ML-r2SCAN predicts that LaIrAs [I41md] (remark: without LO-TO splitting) has a highest phonon wavenumber at q = 0 (without LO–TO splitting) of 235 cm^-1.

ML-r2SCAN gives the (001) face of MgAg intermetallic [P4/nmm, no. 129] a WF of 3.76 eV.

ML-r2SCAN+rVV10 predicts that Pt(001) on ZnO(11−20) (wurtzite structure) (remark: this method failed a lab check) has a W_sep of 1.71 J m⁻².

ML-r2SCAN+rVV10 predicts that VS₂/ML WS₂ has a work of separation without relaxation of 0.32 J m⁻².

ML-r2SCAN predicts that H₃Gd(PO₄)₂ [P1, no. 1] has a formation enthalpy of -2.30 eV per atom.

ML-r2SCAN predicts that Y₃RuGe₃ (yttrium ruthenium germanide) [P4/mmm, no. 123] has a modulus of rigidity of 58 GPa.

ML-r2SCAN gives the V(Ba) (q = 0) defect in BaZnSe₂O₇ [Ama2, no. 40] (Ba-rich regime) a defect formation energy of 11.50 eV.

ML-HSE06 gives the Br(Se) defect in AgScSe₂ (silver scandium selenide) [P-3m1, no. 164] (remark: further charges may be stable) a (1+/0) charge transition level above the VBM of 1.46 eV.

ML-r2SCAN predicts that Ta9Ga2Ni4Mo3 [R3m] has an estimated Eg of 0.00 eV.

ML-r2SCAN+rVV10 with HSE06 band edges gives Fm-3m TaC(100)/P2₁/c HfO₂(10-1) (remark: this method failed a lab check) an n-type Schottky barrier height of 1.71 eV.

ML-r2SCAN gives Zr₂Rh₃Ir₃B₄ (zirconium rhodium iridium boride) [P2/m, no. 10] a modulus of rigidity of 129 GPa.

ML-r2SCAN+rVV10 predicts that Fr₂NbBr₄F₂ [C2/m, no. 12] has an electron effective mass m* of 22.1 m_e.